Provenance: each value below was estimated by a machine-learned model emulating the named method, and none was calculated or measured. Some random noise has been added.

The best-site segregation energy (interface minus semiconductor interior) for the Sb/SiGe (110) heterointerface hosting the gold interstitial (remark: an idealized interface), according to surrogate r²SCAN, is about -2.6 eV.
According to surrogate r²SCAN, the solute segregation energy (energy with the dopant at its preferred interface site less that with it in the semiconductor) for hafnium at an interstitial site at the interface of NbO on Si (111) (remark: an idealized interface) equals -2.9 eV.
With the surrogate r²SCAN functional, the segregation energy (dopant energy at the best interface site minus that inside the semiconductor) for RhGe on Si (100) with an extra lithium atom between lattice sites at the interface (remark: an idealized interface) works out to about -0.83 eV.
The segregation energy per dopant atom that surrogate r²SCAN assigns to an interstitial zirconium atom at the Si (111) face beneath a layer of ZrGe (remark: an idealized interface) is about -1.79 eV.
Based on surrogate r²SCAN, the dopant segregation energy (best interface site relative to the semiconductor interior, negative if the interface is preferred) for interstitial scandium sitting between the Ho2Si2O7 film and the Si (100) surface (remark: an idealized interface; a learned potential made the glass) is estimated at -6.71 eV.
Surrogate r²SCAN puts the bulk-to-interface segregation energy for a single nitrogen atom replacing Ge at the buried interface of VRh3 (relaxed from COD 1523066)-covered Ge (100) (remark: an idealized interface) at -1.7 eV.
This section concerns interstitial chromium placed at the Hf5Ge3-on-Si (111) interface (remark: an idealized interface), whose segregation energy per dopant atom in surrogate r²SCAN is -2.4 eV.
Method: surrogate r²SCAN; property: interfacial segregation energy; structure: a single sulfur interstitial at the junction of Mo2C (ζ-Fe2N type) and SiGe (100) (remark: an idealized interface); value: about -2.79 eV.
